Estimates, from a fitted model

Table. ML-estimated band gap [electronvolts].
Cs0.16K1.84CrO4: 2.80
BaNd2Se4: 2.16
orthorhombic H5O8S2Y (#19): 6.99
Hg2SBr2F8: 4.01
Al4O7Rb2: 6.36
Br12Pd4Ru2Se: 1.20
Cd0.09Zn0.91Se: 2.54
YbTmMg15Te15Se3: 2.01